Surrogate-model predictions for known or invented materials (not first-principles results)

Mn2BaSb2 (#139), (001) face, from the bulk band edges by ML-HSE06 hybrid DFT => conduction band minimum below the vacuum level 1.10 eV